These calculated values have been blurred a little, so none is exact.

The approximate r2SCAN (VASP, on a learned potential's structure, coarse mesh, grain ang: 13, relaxed ang: 9) value of the segregation energy normalised per defect for a Σ7(123) grain boundary in Rh with H in hole 1 and S in hole 3 and H for its roomy atom and P for its tight atom is -1.11 eV.
Modelling Mo Σ3(112) with O_i at GB site 1 with approximate r2SCAN (Ansatz, relaxing), one finds that the segregation energy normalised per defect is -1.8 eV.
If you need the segregation energy normalised per defect for a Σ13(320) grain boundary in Ir with substitutional Cl at the loose site, approximate HSE06 (Ansatz, on a learned potential's structure, coarse mesh) gives -3.8 eV.
The segregation energy normalised per defect obtained with approximate r²SCAN for a Σ11(113) iridium grain boundary with phosphorus occupying interstice 1 and hydrogen replacing the host atom at the tight site is -1.45 eV.
For a system consisting of Cu Σ11(113) GB + O_i (site 1) + O_i (site 2) in a ×2 cell, the approximate r2SCAN (Ansatz, on a learned potential's structure, mesh ang: 32) segregation energy normalised per defect is -1.3 eV.
What does approximate LDA (VASP) give for the segregation energy normalised per defect of a Σ27(115) CSL boundary in cobalt with Si substituted for the tightly packed Co atom? 0.01 eV.
At the approximate LDA (VASP, on a learned potential's structure) level, the segregation energy normalised per defect for a Σ5(310) grain boundary in W with P in hole 1 is -2.50 eV.
The approximate r2SCAN (VASP, grain ang: 14, mesh ang: 45, relaxed ang: 9) data give the segregation energy normalised per defect for the Co Σ11(113) grain boundary with H at interstitial site 1 as about -0.1 eV.
Approximate r²SCAN predicts the segregation energy normalised per defect for a Σ17(410) grain boundary in Cu with substitutional S at the loose site to be about -1.2 eV.
Checked the approximate r2SCAN (VASP, on a learned potential's structure, cutoff ev: 450, mesh ang: 32, semicore: True) segregation energy normalised per defect for the C-doped Mo Σ13(510) GB (C_i at site 1 + C_Mo at the tight site) and got -1.67 eV.
